Compound, Symmetry, Case, Functional, Remark, Result
ZnVO3F, P21/m, -, ML-HSE06, -, predicted electronic band gap 3.99 eV
GeSi2O6, C2/c, S on O's site, ML-r2SCAN with HSE06 band edges, further charges may be stable, (0/-) level relative to the valence band maximum 6.31 eV
Sr2GeO4 (strontium orthogermanate), Pna21, Cl at an interstitial site (Cl_i), "an ML model of the study of a defect (r2SCAN, against HSE06's band edges)", further charges may be stable, defect formation enthalpy at mid-gap E_F under the growth conditions most favourable to the defect 2.61 eV
Fe3Ir, P63/mmc, (10-10) slab, ML-RPBE, -, DFT (RPBE) adsorption energy for O* -0.32 eV
Zr3Ni2Ge3Bi2O12, P3m1, -, ML-r2SCAN+U, -, bulk modulus B_0 93 GPa
As35Si21Ge5Se39 glass, -, -, ML-r2SCAN with HSE06's shift, a learned potential made the glass; this method failed a lab check, predicted optical band gap E_g from the Tauc plot 1.57 eV
PdFeSn, F-43m, -, ML-r²SCAN, -, shear modulus μ 26.2 GPa
"film of GaP(100) (F-43m) on SiGe(110) (F-43m), lattice match 2", -, -, ML-r2SCAN+rVV10, this method failed a lab check, work of separation 2.25 J m-2
SrMgIn3, I-4m2, -, ML-r²SCAN, without LO-TO splitting, highest optical phonon frequency at Γ 217 cm⁻¹
LiInSe2 (lithium indium diselenide), I-42d, -, ML-r2SCAN+rVV10 and HSE06, -, electronic contribution to the dielectric constant 5.24
film of TaAs(001) (I41md) on BaZnO2(10-10) (P3121), -, -, ML-r2SCAN+rVV10, this method failed a lab check, work of separation 2.90 J m-2
In32Te41Se27 glass, -, -, ML-r2SCAN+rVV10, a learned potential made the glass, density (d) 5.60 g/cm³
Hf6V3Ga2Po3C4, P1, -, ML-PBEsol, -, shear modulus μ 61 GPa
Tl2PbSiS4, P21/c, "(1 0 0) slab, from the bulk band edges", ML-HSE06, -, IP 5.43 eV
CaMg(CO3)2, R-3, Li on Mg's site, ML-r2SCAN with HSE06 band edges, further charges may be stable, (0/-) level relative to the valence band maximum 1.81 eV
Cu2Sb on GaP(001), -, -, ML-r2SCAN with HSE06 band edges, this method failed a lab check, n-type Schottky barrier 1.30 eV